compound  symmetry  functional  result
LaHIF  P63mc  ML-r2SCAN+rVV10  hole effective mass m_p* 1.8 m_e
C4H7ZnIN2OS2  P21/c  ML-r2SCAN+rVV10  hole effective mass m_p* 5 m_e
Rb2LiPS4  C2  ML-DFT-r2SCAN  hole effective mass m_p* 2.3 m_e
NiMnCl4  P2/m  ML-r2SCAN+U+rVV10  hole effective mass m_p* 2.8 m_e
Sc3CuO7  C2  ML-r2SCAN+U  hole effective mass m_p* 4 m_e
SrNa2MnV2O8  C2/c  ML-r2SCAN+U  hole effective mass m_p* 8 m_e
YAg3Sc2Te6  C2/m  ML-r2SCAN+rVV10  hole effective mass m_p* 0.28 m_e
BaSrInNbO6  F-43m  ML-r2SCAN+rVV10, averaged at 300 K  average effective mass of holes 2.0 m_e
Li4Ti4Pb9C3O32  Cm  ML-r2SCAN+U  hole effective mass m_p* 4 m_e
Ga12Sn5Se4S12  Pa-3  ML-r2SCAN, averaged at 300 K, over all directions  average effective mass of holes 2.3 m_e
C8H17N3O5  P21  ML-r2SCAN+rVV10  hole effective mass m_p* 11 m_e
Ca4Sb2O  I4/mmm  ML-r2SCAN+rVV10  hole effective mass m_p* 0.5 m_e
tuite (Ca3P2O8)  -  ML-DFT-r2SCAN  hole effective mass m_p* 2.7 m_e
TbPrCoW2S2O14  P-1  ML-r2SCAN+U  hole effective mass m_p* 14 m_e
Cu5Hg2B7IO17  F-43c  ML-DFT-r2SCAN  hole effective mass m_p* 6 m_e
CuGa3O5  C2/m  ML-r2SCAN+U  hole effective mass m_p* 5 m_e
Tl3BiGe2S6  C2/m  ML-r2SCAN+rVV10  hole effective mass m_p* 0.4 m_e
Ra2Os3O8  C2/m  ML-DFT-r2SCAN  hole effective mass m_p* 4 m_e
BaLu6Si7O24  P21/m  ML-DFT-r2SCAN  hole effective mass m_p* 11 m_e
NpH2Br3Cl3  Cmc21  ML-r2SCAN+rVV10  hole effective mass m_p* 7 m_e
Ba2PbHf2O7  P4/nmm  ML-DFT-r2SCAN  hole effective mass m_p* 1.1 m_e
BaAgSb2O8  P-1  ML-DFT-r2SCAN  hole effective mass m_p* 5 m_e
C6H16Cl2Br2O3  P21  ML-r2SCAN+rVV10  hole effective mass m_p* 13 m_e
Rb2DyYO4  C2/c  ML-DFT-r2SCAN  hole effective mass m_p* 2.8 m_e